Machine-learning estimates, not calculations

When Fm-3m AcH2(111) on P63/mcm Ti5Si3(0001) is calculated with ML-predicted r2SCAN+rVV10, the work of separation is 2.44 J/m^2.
We ran ML-predicted r2SCAN+rVV10 on orthorhombic Pd₃Te₂(110)/cubic Ge(100) (remark: this method failed a lab check: work of separation) and found that its work of separation is 1.8 J/m^2.
When hexagonal TaSi₂(0001)/hexagonal Nb₂GaC(0001) is calculated with ML-predicted r2SCAN+rVV10, the work of separation is 5.15 J/m^2.
When orthorhombic ThS₂(100)/cubic PbS(110) is calculated with ML-predicted r2SCAN+rVV10, the work of separation is 0.41 J/m^2.
We ran ML-predicted r2SCAN+rVV10 on cubic HfN(100)/tetragonal Y₂Ge₂O₇(001) (remark: this method failed a lab check: work of separation) and found that its work of separation is 1.98 J/m^2.
When cubic Cu(111)/rhombohedral KErTe₂(0001) is calculated with ML-predicted r2SCAN+rVV10 (remark: this method failed a lab check: work of separation), the work of separation is 0.36 J/m^2.
We ran ML-predicted r2SCAN+rVV10 on tetragonal VNi₃(112)/rhombohedral Ba₃V₂O₈(0001) (remark: this method failed a lab check: work of separation) and found that its work of separation is 0.91 J/m^2.
When hexagonal Pt₂Ge(101̄1)/monoclinic NbAs₂(201̄) is calculated with ML-predicted r2SCAN+rVV10, the work of separation is 2.31 J/m^2.
We ran ML-predicted r2SCAN+rVV10 on orthorhombic Pd₃Te₂(110)/tetragonal FePt(001) and found that its work of separation is 3.12 J/m^2.
When orthorhombic Nb₅B₆(010)/hexagonal AlB₂(101̄1) is calculated with ML-predicted r2SCAN+rVV10, the work of separation is 3.9 J/m^2.
When tetragonal MoO₂(101)/cubic DyH₂(111) is calculated with ML-predicted r2SCAN+rVV10, the work of separation is 2.61 J/m^2.
When orthorhombic BeO₂H₂(001)/hexagonal BeO(112̄0) is calculated with ML-predicted r2SCAN+rVV10, the work of separation is 1.44 J/m^2.
We ran ML-predicted r2SCAN+rVV10 on Pnma Ni3B(011) on P42/mnm MoO2(100) and found that its work of separation is 1.72 J/m^2.
When the Ta₂Si(112)/NiAl(110) interface is calculated with ML-predicted r2SCAN+rVV10 (remark: this method has passed no lab check, and failed one on pairs that react), the work of separation is 3.28 J/m^2.
We ran ML-predicted r2SCAN+rVV10 on R-3m CuAlO2(01-12) on Ibam SiSe2(010) and found that its work of separation is 0.41 J/m^2.
When I4/mmm Bi2O2Se(101) on C2/c LuNbO4(010) is calculated with ML-predicted r2SCAN+rVV10, the work of separation is 0.37 J/m^2.